Machine-learning estimates for materials that may not exist

At the ML-r²SCAN level, NbRu3 (Imm2) shows a shear modulus of 127 GPa. At the ML-PBEsol level, a V3O4Pu(001) slab (C2/m) shows a work function of 3.00 eV. According to ML-r2SCAN with HSE06 band edges, an AuGa2/Si(110) stack (remark: this method failed a lab check) has an electron barrier of 0.72 eV. According to ML-r²SCAN, a Sc6As2PS3(001) slab (C2/m) has a work function of 3.90 eV. At the ML-r2SCAN+rVV10 with HSE06 band edges level, the Nb5Si3(110)/SiO2(100) (I-42d) interface (remark: this method failed a lab check) shows an electron barrier of 2.86 eV. According to ML-r2SCAN+rVV10, Sm2Mg2O5 (P-1) (remark: 4f levels left out) has an estimated band gap of 4.32 eV. According to ML-r2SCAN+U, Ba2AlV3Cr2N16 (P-3) has an electron effective mass of 4.3 m_e. According to ML-r2SCAN, quasi-harmonic to first order, Zn3TeSe4 (F-43m) has a mean linear thermal expansion at 300 K by r2SCAN of 8.3 10⁻⁶/K.